Calculated results with some random noise added

o-HfO2 in Pca21, 1NN complex of La on the Hf sublattice with the O monovacancy by approximate HSE06 => transition level below conduction band (0/-1) 1.87 eV
Si in Fd-3m, interstitial As in the -1 charge state, diamond-cubic by approximate r2SCAN => long-range migration barrier (in all three dimensions) 0.77 eV